{"formula": "K₃MnCl₇", "sg": "P4/mbm", "xc": "ML-r2SCAN+U+rVV10", "VB1–VB2 splitting in the spin channel of the VBM [eV]": 0.000}
{"formula": "Cu2(SH)3Cl", "sg": "C2/m", "xc": "ML-r2SCAN meta-GGA", "VB1–VB2 splitting in the spin channel of the VBM [eV]": 0.072}
{"formula": "LaNiW₂O₈", "sg": "P1̄", "xc": "ML-r2SCAN meta-GGA", "VB1–VB2 splitting in the spin channel of the VBM [eV]": 0.786}
{"formula": "CsAgCrF₆", "sg": "P4₁2₁2", "xc": "ML-r2SCAN+U", "VB1–VB2 splitting in the spin channel of the VBM [eV]": 0.001}
{"formula": "Ca3Tb2MoO9", "sg": "P-3m1", "xc": "ML-r2SCAN meta-GGA", "VB1–VB2 splitting in the spin channel of the VBM [eV]": 0.032}
{"formula": "Na₂MgNp₂Se₆", "sg": "Pna2₁", "xc": "ML-r2SCAN+rVV10", "VB1–VB2 splitting in the spin channel of the VBM [eV]": 0.002}
{"formula": "MgOsF₆", "sg": "R3̄", "xc": "ML-r2SCAN meta-GGA", "VB1–VB2 splitting in the spin channel of the VBM [eV]": 0.664}
{"formula": "Ba₃Mn₂TcAg₂F₂₀", "sg": "Fdd2", "xc": "ML-r2SCAN meta-GGA", "VB1–VB2 splitting in the spin channel of the VBM [eV]": 0.005}
{"formula": "C₇H₁₁ClNaMo₂O", "sg": "P1̄", "xc": "ML-r2SCAN+rVV10", "VB1–VB2 splitting in the spin channel of the VBM [eV]": 0.042}
{"formula": "Ba₄Ni₆F₁₉", "sg": "C2", "xc": "ML-r2SCAN+U", "VB1–VB2 splitting in the spin channel of the VBM [eV]": 0.036}
{"formula": "VCu3TeSe2S", "sg": "P1", "xc": "ML-r2SCAN meta-GGA", "VB1–VB2 splitting in the spin channel of the VBM [eV]": 0.071}
{"formula": "CaSnNiF₆", "sg": "C2/c", "xc": "ML-r2SCAN+U", "VB1–VB2 splitting in the spin channel of the VBM [eV]": 0.072}
{"formula": "K₁₀Ag₃Mo₂RhS₈F₁₀", "sg": "P1̄", "xc": "ML-r2SCAN meta-GGA", "VB1–VB2 splitting in the spin channel of the VBM [eV]": 0.067}
{"formula": "RbNaMnSi₄O₁₀", "sg": "P1̄", "xc": "ML-r2SCAN+U", "VB1–VB2 splitting in the spin channel of the VBM [eV]": 0.036}
{"formula": "LiFe2Cr3O8", "sg": "R3m", "xc": "ML-r2SCAN+U", "VB1–VB2 splitting in the spin channel of the VBM [eV]": 0.026}
{"formula": "ZnCu2(SiO3)2F2", "sg": "P21", "xc": "ML-r2SCAN meta-GGA", "VB1–VB2 splitting in the spin channel of the VBM [eV]": 0.003}